Rough figures, taken from calculations and perturbed at random

At the approximate DFT-HSE06 level, the Ti–Y complex (Ti_Al–Y_Al) in wurtzite AlN shows an E_bind (neutral pair from neutral constituents, positive = bound) of 0.36 eV. At the approximate DFT-HSE06 level, the Ba–Sc complex (Ba_Hf–Sc_Hf) in monoclinic HfO2 (space group P21/c, no. 14) (remark: the host may rearrange around Ba_Hf–Sc_Hf(-1); the host may rearrange around Ba_Hf(0)) shows an E_bind ((Ba_Hf-Sc_Hf)[-] from Ba_Hf[0] + Sc_Hf[-], positive = bound) of 0.82 eV.